Calculated results with some random noise added

Crystal & Space group & Case & Functional & Remark & Result \\
\hline
hexagonal La2O3 & - & one Hf atom in place of a host La atom paired with the O interstitial at nearest-neighbour distance & approximate HSE06 & - & binding energy of the pair in charge state +2 0.63 eV \\
wurtzite GaN & - & Cd_Ga-Mn_Ga pair & approximate HSE06 & - & complex binding energy with E_F at the conduction band's bottom -0.55 eV \\
alpha-quartz SiO2 & P3221 & substitutional P on the Si site immediately neighbouring an interstitial H atom & approximate HSE06 & - & binding energy evaluated at mid-gap -0.29 eV \\
monoclinic ZrO2 & - & carbon atom occupying an oxygen site next to a vacant oxygen site & approximate HSE06 & C_O–v_O(+8) is lower with its parts further apart; the host may rearrange around C_O–v_O(+8); C_O–v_O(+8) may not be converged; C_O(+6) may not be converged & binding energy (positive if they attract) (Fermi level at the host's own trapped hole's level) -2.09 eV \\
monoclinic HfO2 & - & carbon atom occupying an oxygen site next to a vacant oxygen site & approximate HSE06 & - & association energy for C_O(+2) + v_O(+2) → C_O–v_O(+4) 0.46 eV \\
zinc-blende SiGe & - & substitutional As on the Si sublattice paired with substitutional Sb on the Si sublattice, an ordered alloy & approximate HSE06 & - & fixed-charge binding energy (q = +1) -0.29 eV \\
crystalline InGaZnO4, with Ga and Zn ordered in rows & - & Al_Ga substitutional defect directly beside the O_i defect & approximate HSE06 & - & energy released by the reaction Al_Ga(0) + O_i(0) → Al_Ga–O_i(0) 0.23 eV \\
zinc-blende GaAs & - & Te substituting for As paired with an empty As lattice site at nearest-neighbour distance & approximate HSE06 & Te_As–v_As can rearrange into a lower defect; v_As can rearrange into a lower defect & binding energy of the complex formed via Te_As(+1) + v_As(+1) → Te_As–v_As(+2) 0.41 eV \\